Estimates, from a fitted model

For each compound: ML-estimated formation enthalpy [eV/atom]; ML-estimated highest Γ-point phonon frequency [cm⁻¹]; ML-estimated volume per atom [Å³]; ML-estimated bulk modulus [GPa]; ML-estimated thermal conductivity [W/m·K]
Co2V3 is -0.15 346 12.39 206 17.1
DyISO4 is -2.28 1178 18.40 43.6 2.26
Br6N6 is 0.23 989 28.0 7.5 2.03
OZn4 is -0.51 355 14.68 75 15.3
SrS0.1Se0.9O3 is -2.18 898 15.52 54 1.38
ScNi3 is -0.43 287 12.80 150 26.9
NaSc2 is 0.02 232 28.9 32.9 19.4
Te2Ba3O7 is -2.32 717 19.50 44.0 1.38
Mn3Pt8 [Pnma, No. 62] is -0.39 217 14.81 223 36.9
Li2SeO3 is -1.77 847 11.80 40.1 2.01
RuSn is -0.19 237 18.12 143 15.1
MnNb3ZnF21 is -3.01 793 14.01 20.2 1.30
Nb2WCO10 is -2.33 1501 13.89 76 1.97
FeBrO is -1.25 611 18.41 32.6 6.9
SrMg(MoO3)2 [R-3, No. 148] is -2.54 757 11.71 161 4.21
InMn [P213] is -0.03 189 18.09 65 17.4
Sb3W is 0.02 218 22.9 104 8.2
ordered LiSe0.5S1.5 is -0.76 441 19.19 28.6 1.65
SmOI is -2.99 464 24.8 38.2 2.85
AlBrO is -2.54 847 18.42 36.7 5.6
EuIr2 is -0.58 183 18.29 174 11.0
Hf2In7Ir6Pt3 is -0.59 226 17.99 189 15.9
NaVH2S4 is -0.67 1657 19.32 17.2 1.49
YRu2 [Fd-3m] is -0.26 267 17.69 174 13.8
HoPd3Te4 [Pm-3n, No. 223] is -0.75 195 23.3 82 9.2
Lu6Y2Nb2Zr6O29 is -3.71 842 12.55 161 1.27
MgN is -0.69 882 11.30 106 10.7
MgPdO3 [R-3c, No. 167] is -1.54 646 10.21 172 11.1
GdFe4Si2 [P42/mnm, No. 136] is -0.45 405 14.06 136 8.1
Li3InN2 is -0.49 538 10.13 89 7.9
Rb2(N3)I is -0.58 1578 26.6 16.7 1.08
O7Si2Sr3 is -3.40 994 14.88 91 2.41